Machine-learning estimates, not calculations

- zinc-blende GaAs in F-43m, interstitial F next to interstitial F: ML-predicted HSE06 binding energy of the complex (Fermi energy at the conduction band edge, > 0 is attractive) -0.1 eV
- alpha-quartz SiO2 in P3221, vacancy of O next to interstitial Li: surrogate HSE06 binding energy of the complex (neutral defects, > 0 is attractive) 1.42 eV
- hexagonal La2O3 in P-3m1, F on O's site next to interstitial N: ML-predicted HSE06 (remark: shallow levels aren't counted) charge-state transition level (3+/2+) referenced to the VBM 1.82 eV
- alpha-SnO in P4/nmm, Te on O's site next to interstitial H: ML-HSE06 binding energy of the complex (Fermi energy at the valence band edge, > 0 is attractive) 0.2 eV
- wurtzite GaN in P63mc, pair made of a Se dopant on a N site and a Mn dopant on a Ga site: estimated HSE06 (remark: shallow levels aren't counted) charge-state transition level (2+/+) referenced to the VBM 0.33 eV
- diamond-cubic Si in Fd-3m, diffusion of interstitial Br, q=-1: surrogate HSE06 migration barrier 1.2 eV
- rutile GeO2, pair made of a Sn dopant on a Ge site and a Ca dopant on a Ge site: ML-HSE06 binding energy of the complex (neutral defects, > 0 is attractive) 0.13 eV
- beta-Si3N4, pair made of an Y dopant on a Si site and a Li dopant on a Si site: ML-predicted HSE06 (remark: shallow levels aren't counted) charge-state transition level (−/2−) referenced to the VBM 1.87 eV
- C-type Sc2O3, pair made of a Se dopant on an O site and an Al dopant on a Sc site: estimated HSE06 binding energy of the complex (neutral defects, > 0 is attractive) 0.95 eV
- monoclinic ZrO2 in P21/c, pair made of a Zr vacancy and a Zr vacancy: surrogate HSE06 binding energy of the complex (neutral defects, > 0 is attractive) 1.06 eV
- MgO in Fm-3m, pair made of an interstitial Cu atom and a Ga dopant on a Mg site: surrogate HSE06 binding energy of the complex (Ga_Mg (q = -1) + Cu_i (q = -1) -> (Ga_Mg-Cu_i) (q = -2), > 0 is attractive) 0.48 eV
- diamond-cubic Ge, pair made of an interstitial Co atom and a substitutional Li impurity: ML-predicted HSE06 binding energy of the complex (Li_Ge (q = -3) + Co_i (q = +1) -> (Li_Ge-Co_i) (q = -2), > 0 is attractive) 1.24 eV
- InGaZnO4 in P2/m, pair made of a Lu dopant on a Zn site and a B dopant on a Zn site, an ordered alloy: ML-predicted HSE06 binding energy of the complex (neutral defects, > 0 is attractive) -0.05 eV
- polar orthorhombic HfO2 in Pca21, diffusion of interstitial Ru, q=+1: estimated HSE06 migration barrier 2.57 eV
- zincite (ZnO), pair made of a Cu dopant on a Zn site and a Cu dopant on a Zn site: ML-HSE06 binding energy of the complex (neutral defects, > 0 is attractive) 0.19 eV
- rutile SnO2, pair made of a Ti dopant on a Sn site and a Mg dopant on a Sn site: ML-predicted HSE06 (remark: shallow levels aren't counted) charge-state transition level (+/0) referenced to the VBM 0.48 eV
- theta-Al2O3, pair made of a Re dopant on an Al site and a Hf dopant on an Al site: ML-HSE06 (remark: shallow levels aren't counted) charge-state transition level (2+/+) referenced to the VBM 3.31 eV
- fluorite CaF2, pair made of a Sr dopant on a Ca site and a P dopant on a Ca site: estimated HSE06 binding energy of the complex (P_Ca (q = +1) + Sr_Ca (q = 0) -> (P_Ca-Sr_Ca) (q = +1), > 0 is attractive) 0.29 eV
- h-BN in P63/mmc, pair made of a P dopant on a B site and a Ba dopant on a B site: estimated HSE06 binding energy of the complex (neutral defects, > 0 is attractive) 2.55 eV
- zircon-type ZrSiO4, pair made of an In dopant on a Si site and an Al dopant on a Si site: ML-HSE06 (remark: shallow levels aren't counted) charge-state transition level (−/2−) referenced to the VBM 1.19 eV
- β-Ga2O3 in C2/m, pair made of an interstitial K atom and a Li dopant on a Ga site: ML-estimated HSE06 binding energy of the complex (Li_Ga (q = -2) + K_i (q = +1) -> (Li_Ga-K_i) (q = -1), > 0 is attractive) 1.6 eV
- sinoite (Si2N2O), pair made of a Hf dopant on a Si site and an Ag dopant on a Si site: ML-HSE06 binding energy of the complex (neutral defects, > 0 is attractive) 0.58 eV
- 4H-SiC in P63mc, pair made of an interstitial Na atom and interstitial C: ML-estimated HSE06 binding energy of the complex (C_i (q = 0) + Na_i (q = +1) -> (C_i-Na_i) (q = +1), > 0 is attractive) 0.61 eV
- garnet Y3Al5O12 in Ia-3d, diffusion of interstitial Fe, q=0: ML-r2SCAN migration barrier 0.48 eV
- zinc blende InP, pair made of an I dopant on a P site and an As dopant on an In site: ML-predicted HSE06 binding energy of the complex (As_In (q = 0) + I_P (q = +2) -> (As_In-I_P) (q = +2), > 0 is attractive) 0.86 eV
- HfZrO4 in Pc, Al on Hf's site next to Cu on Zr's site, an ordered alloy: ML-estimated HSE06 binding energy of the complex (Al_Hf (q = -1) + Cu_Zr (q = -1) -> (Al_Hf-Cu_Zr) (q = -2), > 0 is attractive) 0.54 eV
- orthorhombic YF3 in Pnma, diffusion of interstitial Hf, q=+2: estimated r2SCAN migration barrier 1.94 eV
- rutile TiO2 in P42/mnm, pair made of a Ta dopant on a Ti site and an Al dopant on a Ti site: estimated HSE06 binding energy of the complex (neutral defects, > 0 is attractive) 2.9 eV
- wurtzite AlN in P63mc, pair made of a Hf dopant on an Al site and a C dopant on an Al site: ML-HSE06 binding energy of the complex (C_Al (q = -1) + Hf_Al (q = +1) -> (C_Al-Hf_Al) (q = 0), > 0 is attractive) 1.74 eV
- 2H-WS2, pair made of a S vacancy and a Zr dopant on a W site: estimated HSE06 binding energy of the complex (Fermi energy at the valence band edge, > 0 is attractive) 0.39 eV
- cubic ZnSe, pair made of a Zr dopant on a Zn site and a Si dopant on a Se site: ML-predicted HSE06 binding energy of the complex (Si_Se (q = 0) + Zr_Zn (q = +2) -> (Si_Se-Zr_Zn) (q = +2), > 0 is attractive) 0.46 eV
- 2H-MoS2 in P63/mmc, Ni on Mo's site next to Sr on Mo's site: ML-predicted HSE06 binding energy of the complex (neutral defects, > 0 is attractive) 0.99 eV